Estimates, from a fitted model

Columns: ML-estimated ε_0; ML-estimated volume per atom V₀ [Å³]; ML-estimated Youngs modulus [GPa]
CeGe0.1Si0.9O4: 13.7 12.57 176
CaI4: 5.7 42.9 14.9
BaC6Cl6N2O4: 4.33 19.54 14.1
SrHf0.19Ti0.81O3: 212 12.19 258
WIn2Ba3O9: 27.6 14.35 191
MgB2F8: 3.68 12.09 42.8
PbZr0.44Ti0.56O3: 335 13.47 108
LuSmO3: 23.1 13.96 197
PbZr0.77Ti0.23O3: 118 14.05 121
Ba4Al2Si9Sn3O31: 7.9 13.87 136
NiNa2F4: 5.6 11.99 77
LuCuBrO2: 10.0 16.59 77
Li2HClO3: 5.6 11.90 34.7
ZnGd2MnO6: 20.5 11.34 180
Ca4ErBi3O10 [Cm]: 21.5 15.70 89
BeGaSiO5Rb: 6.8 12.85 128
NiF4 [No. 19]: 4.98 11.64 49.0
Al0.89In0.11N: 9.8 10.94 284
RuCd2O4: 14.5 12.59 115
Ta4SrCa4O15: 36.8 12.84 197
BeGaSiO5H: 7.0 9.18 200
Na4TiFe2SnO7: 18.8 12.46 104
Na2MnH2C8Cl4O6: 4.68 15.93 21.1
Ca0.6Sr0.4MnO3 [Pnma]: 37.1 10.75 240